Machine-learning estimates, not calculations

HfZrO4 (Pc), Ta on Zr's site next to a vacancy of Zr, an ordered alloy | estimated HSE06 (remark: shallow levels aren't counted) | ε(−/0) − Ev: 1.71 eV
monoclinic hafnia, complex formed by a N atom occupying an O lattice site and a Sc atom occupying a Hf lattice site | ML-predicted HSE06 | pairing energy (Fermi energy at the conduction band edge, energy released on pairing): -0.4 eV
diamond cubic silicon, complex formed by a substitutional Pd atom and a substitutional S atom | surrogate HSE06 | pairing energy ((Pd_Si-S_Si)^{0} from Pd_Si^{-} + S_Si^{+}, energy released on pairing): 1.72 eV
α-aluminum oxide, complex formed by a F atom occupying an O lattice site and a Li atom occupying an Al lattice site | estimated HSE06 (remark: shallow levels aren't counted) | ε(+/2+) − Ev: 0.31 eV
C-type yttria, complex formed by a Ge atom occupying an Y lattice site and a P atom occupying an O lattice site | estimated HSE06 (remark: shallow levels aren't counted) | ε(6+/8+) − Ev: 0.51 eV
zirconium dioxide (P21/c), Pt hopping between interstitial positions, monoclinic, singly positive | ML-predicted r2SCAN | migration barrier: 2.81 eV
α-quartz silica (P3221), complex formed by a Be atom occupying a Si lattice site and a Hf atom occupying a Si lattice site | ML-predicted HSE06 | pairing energy ((Be_Si-Hf_Si)^{-} from Be_Si^{-} + Hf_Si^{0}, energy released on pairing): 0.58 eV
β-silicon nitride, complex formed by a K interstitial and an O interstitial | estimated HSE06 (remark: shallow levels aren't counted) | ε(−/+) − Ev: 1.77 eV
c-indium(III) oxide, complex formed by a Ca atom occupying an In lattice site and a Ge atom occupying an In lattice site | ML-HSE06 (remark: shallow levels aren't counted) | Ec − ε(0/+): 2.13 eV
wurtzite gallium nitride, complex formed by a P atom occupying a N lattice site and a Te atom occupying a N lattice site | ML-HSE06 | pairing energy (neutral pair from neutral constituents, energy released on pairing): 0.05 eV
zinc oxide (P63mc), As hopping between interstitial positions, wurtzite, singly positive | surrogate r2SCAN | migration barrier: 0.86 eV
ZB gallium arsenide, complex formed by a Mo atom occupying a Ga lattice site and a Sn atom occupying a Ga lattice site | surrogate HSE06 | pairing energy ((Mo_Ga-Sn_Ga)^{+} from Mo_Ga^{0} + Sn_Ga^{+}, energy released on pairing): 0.05 eV